ML-HSE06 + spin-orbit coupling gives an InAlAs (50% In)/InGaAs (87.5% In) heterostructure on GaAs(110) (remark: this method failed a lab check) an electron barrier from the first layer into the second of -0.6 eV.
ML-HSE06 + spin-orbit coupling predicts that a Si<sub>0.71875</sub>Ge<sub>0.21875</sub>Sn<sub>0.0625</sub>/Si heterostructure on Ge(001) (remark: this method failed a lab check) has an electron barrier from the first layer into the second of -0.3 eV.
ML-HSE06 + spin-orbit coupling gives a MgSSe (50% Se)/GaP heterostructure on GaAs(001) (remark: this method failed a lab check) an electron barrier from the first layer into the second of -0.4 eV.
ML-HSE06 + spin-orbit coupling gives an AlGaAs (18.75% Al)/InGaAs (81.25% In) heterostructure on GaSb(001) (remark: this method failed a lab check) an electron barrier from the first layer into the second of -0.3 eV.
ML-HSE06 + spin-orbit coupling predicts that a GaAsP (6.25% P)/Al<sub>0.375</sub>Ga<sub>0.625</sub>As<sub>0.3125</sub>P<sub>0.6875</sub> heterostructure on ZnSe<sub>0.9375</sub>Te<sub>0.0625</sub>(110) (remark: this method failed a lab check) has an electron barrier from the first layer into the second of 0.2 eV.
ML-HSE06 + spin-orbit coupling gives GaP0.875Sb0.125/In0.25Al0.75P on GaAs(001) (remark: this method failed a lab check) an electron barrier from the first layer into the second of -0.2 eV.
ML-HSE06 + spin-orbit coupling predicts that In0.625Ga0.375As0.875P0.125/AlAs0.5Sb0.5 on GaSb(110) (remark: this method failed a lab check) has an electron barrier from the first layer into the second of 1.2 eV.
ML-HSE06 + spin-orbit coupling predicts that an In<sub>0.1875</sub>Ga<sub>0.8125</sub>As<sub>0.25</sub>Sb<sub>0.75</sub>/InAsSb (18.75% Sb) heterostructure on Al<sub>0.875</sub>Ga<sub>0.125</sub>Sb(001) (remark: this method failed a lab check) has an electron barrier from the first layer into the second of -0.5 eV.